Estimated by a model fitted to DFT

When the Al_Si-Sc_C associate in 3C-SiC in #216 is calculated with ML-predicted HSE (remark: shallow levels aren't counted), the (+1/0) donor level above the valence band is 1.07 eV.
When the C_Hf-Mn_Hf associate in polar orthorhombic HfO2 in #29 is calculated with estimated HSE (remark: shallow levels aren't counted), the (-2/-3) triple acceptor level above the valence band is 4.42 eV.
When the Ca_In-Ni_i associate in bixbyite In2O3 is calculated with ML-HSE, the binding energy of the complex (Ca_In⁻¹ + Ni_i⁺¹ -> (Ca_In-Ni_i)⁰, positive means attraction) is 0.75 eV.
When the As_Ge-Cr_i associate in Ge is calculated with estimated HSE (remark: shallow levels aren't counted), the (+1/0) donor level below the conduction band is 0.03 eV.
We ran estimated HSE on the Sb_Hf-Li_i associate in ZrHfO4 in #7 (an ordered alloy) and found that its binding energy of the complex (E_F at the CBM, positive means attraction) is -0.25 eV.
When Cd on In's site next to interstitial Cl in zinc-blende InP in F-43m is calculated with surrogate HSE, the binding energy of the complex (Cd_In⁻¹ + Cl_i⁻¹ -> (Cd_In-Cl_i)⁻², positive means attraction) is -0.16 eV.
We ran ML-estimated HSE on N on Si's site next to interstitial vanadium (V, which isn't a vacancy) in Si2N2O in Cmc21 (remark: shallow levels aren't counted) and found that its (-2/-3) triple acceptor level above the valence band is 6.19 eV.
When the Te_O-Cr_i associate in MgO is calculated with ML-estimated HSE, the binding energy of the complex (Te_O⁰ + Cr_i⁺³ -> (Te_O-Cr_i)⁺³, positive means attraction) is 0.63 eV.
When Al on B's site next to F on N's site in h-BN in P63/mmc is calculated with estimated HSE (remark: shallow levels aren't counted), the (+2/+1) double donor level above the valence band is 1.95 eV.
We ran estimated HSE on the Be_Al-N_O associate in corundum (Al2O3) (remark: shallow levels aren't counted) and found that its (-1/-2) double acceptor level above the valence band is 3.9 eV.
We ran ML-HSE on the Na_Al-Sb_Al associate in rhombohedral AlLaO3 in #167 and found that its binding energy of the complex (Na_Al⁰ + Sb_Al⁺² -> (Na_Al-Sb_Al)⁺², positive means attraction) is 0.27 eV.
When a vanadium substitutional complexed with a hydrogen interstitial defect in Si is calculated with surrogate HSE, the binding energy of the complex (vanadium_Si⁰ + H_i⁰ -> (vanadium_Si-H_i)⁰, positive means attraction) is 1.46 eV.